Estimates, from a fitted model

# ML-estimated band gap [electron volts]; ML-estimated atomic volume [Å³/atom]
AgGa0.99In0.01Te2: 1.3 29.7
ScTlO2: 2.5 14.96
Cd6Cl2S5: 2.4 23.5
AgO6S2Y: 4.2 14.39
Sn0.99Pb0.01I4: 2.3 46.0
La3Lu0.5Sc0.5Se6: 1.3 26.4
Li2Hf0.8Sn0.2TeO6 (R3): 4.1 10.65
Rb0.6Cs1.4HfCl6: 5.4 31.3
Mg0.08Ba0.92Li2SnS4: 3.0 23.3
CaO4Rb6: 2.7 23.4
Cu0.45Ag0.135Li0.365InTe2: 1.0 31.0
CsLa2AgSe4: 2.0 30.8
LiSrP: 2.1 22.0
CsLuS3Zn: 3.3 26.2
InNa3Te3: 2.0 32.7
BaZrSe1.96S1.04: 1.4 26.8
AgCl2Cs2I (Pnma): 3.7 37.7
ZnSb2W0.98Mo0.02O7: 3.3 14.03
BrO8Se3Sr3: 4.3 16.81
La0.92Ga0.08AgSe2 (P212121): 1.6 25.1
silver tellurate (Ag2TeO4): 2.1 14.01
BeCu2SiTe4 (I-4): 1.5 24.6
Y0.9In0.1PO4: 7.3 12.24
GeNiS: 0.47 14.98